Predictions of a model fitted to DFT for materials that may not exist (not first-principles results).

We ran ML-r²SCAN+rVV10 on an YPt$_{3}$(111) (Pm$\bar{3}$m)/Al(110) (Fm$\bar{3}$m) stack and found that its contact potential is 0.29 eV.
We ran ML-r²SCAN+rVV10 on P-6m2 NbN(10-11) on Im-3m Nb(110) and found that its contact potential is -1.00 eV.
When a Nb(110) (Im$\bar{3}$m)/ZrSiSe(001) (P4/nmm) stack is calculated with ML-r²SCAN+rVV10, the contact potential is -0.22 eV.
We ran ML-r²SCAN+rVV10 on a W$_{2}$C(010) (Pbcn)/CoSi$_{2}$(111) (Fm$\bar{3}$m) stack and found that its contact potential is -0.54 eV.